## NbRh on GaN(10-10)
ML-r2SCAN with HSE06 band edges results
remark: this method failed a lab check
Schottky barrier Φ$_{n}$: 0.80 eV

## BaSc$_{2}$O$_{4}$ (I4$_{1}$/a, #88), substitutional C impurity at the O site
ML-r2SCAN with HSE06 band edges results
remark: further charges may be stable
transition level ε(0/-1) measured from the VBM: 3.01 eV

## DyLaO$_{3}$/MoS$_{2}$ monolayer stack
ML-r2SCAN with hybrid band edges results
remark: a learned potential made the glass; this method failed a lab check; 4f levels left out
electron barrier height: 3.58 eV

## La15Co2PIr6Ru (C2)
ML-r2SCAN, quasi-harmonic to first order results
mean linear thermal expansion coefficient at 300 K from r2SCAN: 9.2 ×10⁻⁶ K⁻¹

## Ni$_{5}$CuAl$_{6}$ (Cmmm, #65)
ML-r²SCAN results
plasma energy ħω_p: 6.43 eV

## Ni5O7 (C2/m), (001) surface
an ML model of the study of adsorption in HSE06+D4 (starting from r2SCAN's structures) results
ΔE$_{ads}$(OH) at the HSE06-D4 level: 0.93 eV

## CrNi2Ir (Pmm2)
ML-GGA-PBEsol results
estimated VBM–CBM gap: 0.00 eV

## TaZn on HfO$_{2}$
ML-r²SCAN results
remark: a learned potential made the glass
unrelaxed W$_{ad}$: 1.49 J m⁻²

## film of Rh(111) on BeAl$_{2}$O$_{4}$(100)
ML-r2SCAN+rVV10 with HSE06 band edges results
Schottky barrier Φ$_{n}$: 5.60 eV

## non-crystalline (HfO$_{2}$)$_{0.421}$(TiO$_{2}$)$_{0.308}$(TeO$_{2}$)$_{0.246}$(La$_{2}$O$_{3}$)$_{0.026}$
ML-r2SCAN+rVV10 results
remark: a learned potential made the glass
formation energy: -2.98 eV/atom

## Pd$_{5}$In$_{3}$/Ge(111) interface
ML-r2SCAN with HSE06 band edges results
remark: this method failed a lab check
Schottky barrier Φ$_{n}$: 0.65 eV

## non-crystalline La$_{0.87}$Al$_{0.13}$O$_{0.85}$N$_{0.44}$
ML-r2SCAN+rVV10 results
remark: a learned potential made the glass
density: 5.92 g/cc

## Cs2LiCu5Se6 (P-4m2)
ML-r²SCAN results
shear modulus μ: 17.0 GPa

## cubic antiperovskite Sr$_{3}$BiN(110) grown on proustite Ag$_{3}$AsS$_{3}$(11$\bar{2}$0)
ML-r2SCAN+rVV10 with HSE06 band edges results
VBO (Sr$_{3}$BiN − Ag$_{3}$AsS$_{3}$): 1.04 eV

## Ni$_{5}$Co$_{3}$O$_{16}$ (R$\bar{3}$m, #166), neutral O-site vacancy, O-rich limit
ML-r²SCAN results
defect formation energy: 0.80 eV

## Ac5Sc3Cu6Sb2As8 (I-4m2)
ML-r²SCAN results
ΔE$_{f}$: -1.09 eV/atom